According to ML-r²SCAN, InPd2Er in Fm-3m, No. 225 has a G of 37.8 GPa. According to ML-r²SCAN, ZnTiO3 in Cmme has a total (electronic + ionic) dielectric constant of 15.5.